Surrogate-model predictions

Q: What does ML-r²SCAN+rVV10 give for Fm-3m Ir(111) on Pnnm CaCl2(010) (remark: this method failed a lab check: work of separation)?
A: The ideal work of separation (W_sep) is 0.71 J m-2.

Q: What does ML-r²SCAN+rVV10 give for R-3m GeSb2Te4(0001) on Pbca ZnAs(001)?
A: The ideal work of separation (W_sep) is 0.33 J m-2.

Q: What does ML-r²SCAN+rVV10 give for Fddd Sc2S3(001) on Fm-3m CaF2(110)?
A: The ideal work of separation (W_sep) is 0.89 J m-2.

Task: estimate the ML-r²SCAN+rVV10 result for NbSe3(001) (P21/m) covered by V3Sn(100) (Pm-3n).
Answer: ideal work of separation (W_sep) 2.41 J m-2